Surrogate-model predictions:

| Compound | Space group | System | Functional | Remark | Result |
|---|---|---|---|---|---|
| film of Na(110) on LaPO4(001) | - | - | ML-r2SCAN+rVV10 with HSE06 band edges | - | Schottky barrier Φ_n 1.73 eV |
| Be5Au/Si(001) interface, with interfacial P | - | - | ML-r2SCAN with HSE06 band edges | this method failed a lab check | Schottky barrier Φ_n 0.42 eV |
| Ag2CdGeTeSe3 | Cm | Sb replacing Ge, in the growth limit that most favours this defect | ML-r2SCAN+rVV10 with HSE06 band edges | further charges may be stable | ΔH_f (E_F = E_VBM + E_g/2) 0.84 eV |
| MgO(100) [Fm-3m]/MgSe(100) [Fm-3m] heterojunction | - | - | ML-r2SCAN+rVV10 with HSE06 band edges | - | VBO (MgO − MgSe) -1.79 eV |
| 1L-BiOBr contacted by AuIn2(111) | - | - | ML-r2SCAN+rVV10 with HSE06 band edges | this method failed a lab check | Schottky barrier Φ_n -0.41 eV |
| CaAg2Au9 | R-3m | (01-12) surface | ML-DFT-r2SCAN | - | surface energy γ 0.86 J/m^2 |
| Ni3Sn4(20-1) [C2/m] contact on MnTe(0001) [P6_3/mmc] | - | - | ML-r2SCAN+rVV10 with HSE06 band edges | this method failed a lab check | Schottky barrier Φ_n 0.87 eV |
| AsI3 in bilayer form | - | - | ML-r2SCAN+rVV10 | this method failed a lab check | ideal work of separation 0.209 J/m^2 |
| Mg4SnC3 | P6_3/mmc | - | ML-DFT-r2SCAN | - | electrical resistivity at 300 K 30.7 micro-ohm cm |
| IPO4 | C2/m | P-on-I antisite | ML-DFT-HSE06 | further charges may be stable | trap level E_t − E_v (+/0) 1.45 eV |
| SrCaAgAu | F-43m | - | ML-DFT-r2SCAN | - | shear elastic modulus 17.0 GPa |
| GeSb(PO4)3 | C2 | - | ML-DFT-r2SCAN | - | hole effective mass 6.6 m_e |